# Machine-learning estimates for real and hypothetical materials (not first-principles results)

With ML-r²SCAN+rVV10, we obtain for amorphous Si–C (71 at.% Si and 29 at.% C, ρ = 2.199 g/cm³) (remark: a learned potential made the glass) a formation energy of 0.35 eV/atom. Calculations on amorphous Y62Ti29S9 with ML-r²SCAN+rVV10 (remark: a learned potential made the glass) yield a formation energy of -0.17 eV/atom. With ML-r²SCAN+rVV10, we obtain for amorphous Si0.36Sb0.22Te0.16Se0.26 (remark: a learned potential made the glass) a formation energy of -0.06 eV/atom. Calculations on amorphous Ta0.46Hf0.32Al0.22O2.12 with ML-r²SCAN+rVV10 (remark: a learned potential made the glass) yield a formation energy of -3.28 eV/atom. With ML-r²SCAN+rVV10, we obtain for amorphous Si88Ti12 oxynitride with 29% N (remark: a learned potential made the glass) a formation energy of -2.35 eV/atom. With ML-r²SCAN+rVV10, we obtain for amorphous Sn0.59In0.25Ge0.16O1.875 (remark: a learned potential made the glass) a formation energy of -1.75 eV/atom. Calculations on amorphous Ga59Y22La19 oxide with ML-r²SCAN+rVV10 (remark: a learned potential made the glass) yield a formation energy of -2.77 eV/atom. With ML-r²SCAN+rVV10, we obtain for amorphous Ag0.26Si0.27Te0.47 (remark: a learned potential made the glass) a formation energy of 0.05 eV/atom. Calculations on amorphous Zr0.43Ti0.1Au0.07B0.4 with ML-DFT-r2SCAN (remark: a learned potential made the glass) yield a formation energy of -0.41 eV/atom. Calculations on amorphous Cr55Sn45 oxide with ML-r²SCAN+rVV10 (remark: a learned potential made the glass) yield a formation energy of -1.99 eV/atom. With ML-r²SCAN+rVV10, we obtain for amorphous AlSiOxNy (Al:Si = 63:37, O:N = 62:38) (remark: a learned potential made the glass) a formation energy of -2.34 eV/atom. Calculations on amorphous Zn0.57Al0.26In0.17O1.215 with ML-r²SCAN+rVV10 (remark: a learned potential made the glass) yield a formation energy of -2.06 eV/atom. Calculations on amorphous Fe79Sr13Si8 oxynitride with 17% N with ML-r²SCAN+rVV10 (remark: a learned potential made the glass) yield a formation energy of -1.95 eV/atom. With ML-r²SCAN+rVV10, we obtain for amorphous HfAlOxNy (Hf:Al = 58:42, O:N = 54:46) (remark: a learned potential made the glass) a formation energy of -2.57 eV/atom. With ML-r²SCAN+rVV10, we obtain for amorphous In0.53Ga0.25Al0.11Ge0.11O1.555 (remark: a learned potential made the glass) a formation energy of -1.98 eV/atom. Calculations on amorphous BAlOxNy (B:Al = 89:11, O:N = 68:32) with ML-r²SCAN+rVV10 (remark: a learned potential made the glass) yield a formation energy of -2.01 eV/atom. Calculations on amorphous Ti0.39Ge0.39P0.13La0.09O2.02 with ML-r²SCAN+rVV10 (remark: a learned potential made the glass) yield a formation energy of -2.62 eV/atom. With ML-r²SCAN+rVV10, we obtain for amorphous Ge0.47Si0.12Se0.41 (remark: a learned potential made the glass) a formation energy of -0.09 eV/atom. With ML-r²SCAN+rVV10, we obtain for amorphous Y0.36Hf0.35In0.29O1.675 (remark: a learned potential made the glass) a formation energy of -3.24 eV/atom. Calculations on amorphous Si85Zn15 oxide with ML-r²SCAN+rVV10 (remark: a learned potential made the glass) yield a formation energy of -2.80 eV/atom. With ML-r²SCAN+rVV10, we obtain for amorphous As0.22Se0.78 (remark: a learned potential made the glass) a formation energy of 0.03 eV/atom. With ML-DFT-r2SCAN, we obtain for amorphous Fe80B10Co4C6 (remark: a learned potential made the glass) a formation energy of 0.11 eV/atom. With ML-r²SCAN+rVV10, we obtain for amorphous Pb0.73Sn0.12As0.15 (remark: a learned potential made the glass) a formation energy of 0.01 eV/atom. With ML-r²SCAN+rVV10, we obtain for amorphous SiCaBOxNy (Si:Ca:B = 51:39:10, O:N = 56:44) (remark: a learned potential made the glass) a formation energy of -2.28 eV/atom. With ML-r²SCAN+rVV10, we obtain for amorphous Nb0.48B0.52 (ρ = 2.318 g/cm³) (remark: a learned potential made the glass) a formation energy of -0.25 eV/atom. With ML-r²SCAN+rVV10, we obtain for amorphous Hf0.8Y0.2O1.9 (remark: a learned potential made the glass) a formation energy of -3.77 eV/atom. With ML-r²SCAN+rVV10, we obtain for amorphous SiBOxNy (Si:B = 89:11, O:N = 52:48) (remark: a learned potential made the glass) a formation energy of -1.90 eV/atom. Calculations on amorphous Ge0.8Mg0.2O1.8 with ML-r²SCAN+rVV10 (remark: a learned potential made the glass) yield a formation energy of -1.92 eV/atom. Calculations on amorphous Ta0.48Hf0.3Al0.22O2.13 with ML-r²SCAN+rVV10 (remark: a learned potential made the glass) yield a formation energy of -3.26 eV/atom. Calculations on amorphous C-H-N-B (21 at.% H, 6 at.% N and 5 at.% B, balance C, ρ = 2.600 g/cm³) with ML-r²SCAN+rVV10 (remark: a learned potential made the glass) yield a formation energy of 0.30 eV/atom. With ML-r²SCAN+rVV10, we obtain for amorphous Ge0.62Sb0.06Te0.32 (remark: a learned potential made the glass) a formation energy of 0.13 eV/atom. With ML-r²SCAN+rVV10, we obtain for amorphous As0.19Sb0.25Se0.07S0.49 (remark: a learned potential made the glass) a formation energy of -0.12 eV/atom.